A fitted model's guesses:

At the ML-r2SCAN level, a dilute Sr solute in Mn (space group I-43m) shows a heat of solution with respect to the pure elemental solute of 2.5 eV.